Values estimated by a neural network for materials that may not exist (not first-principles results).

ML-r2SCAN meta-GGA predicts that LuPO4 (space group P3121, trigonal) has a formation energy of -3.2 eV per atom.
ML-r2SCAN meta-GGA gives Co5MnTi6 (space group Immm, orthorhombic) a formation energy of -0.4 eV per atom.
ML-r2SCAN meta-GGA gives Sc6Hf2CaSrN10 (space group P21, monoclinic) a formation energy of -1.9 eV per atom.
ML-HSE06 hybrid DFT gives Y6RaSi3B6O24F2 (space group P3m1, trigonal) a formation energy of -3.2 eV per atom.
ML-r2SCAN meta-GGA gives Pd3Ir3V2Mn (space group C2/m, monoclinic) a formation energy of -0.4 eV per atom.
ML-r2SCAN meta-GGA gives Ca4Sr2BaKPo8O24 (space group Pmmm, orthorhombic) a formation energy of -1.9 eV per atom.
ML-r2SCAN+U predicts that Au2Zn2O5 (space group I41/a, tetragonal) has a formation energy of -0.8 eV per atom.
ML-r2SCAN meta-GGA gives Ag3Sc2KTe3S2 (space group R-3, rhombohedral) a formation energy of -1.1 eV per atom.
ML-r2SCAN meta-GGA predicts that Mn13As6Pd4Pb2 (space group Cmmm, orthorhombic) has a formation energy of -0.4 eV per atom.
ML-r2SCAN meta-GGA predicts that Al2La3O7 (space group I4/mmm, tetragonal) has a formation energy of -3.5 eV per atom.
ML-HSE06 hybrid DFT predicts that TiCdCu2S4 (space group P-42m, tetragonal) has a formation energy of -0.9 eV per atom.
ML-HSEsol gives Cu2HgTiS4 (space group Cc) a formation energy of -0.7 eV per atom.
ML-r2SCAN meta-GGA gives La2Y6Mg8Al15Pd45 (space group R-3m) a formation energy of -0.9 eV per atom.
ML-DFT (PBEsol) predicts that InZr3C4 (space group Pm-3m) has a formation energy of -0.3 eV per atom.
ML-r2SCAN+U gives Mo5Cr6Zn4Ac5O30 (space group Pba2, orthorhombic) a formation energy of -2.6 eV per atom.
ML-r2SCAN meta-GGA gives TeGeSe (space group P4/nmm) a formation energy of -0.1 eV per atom.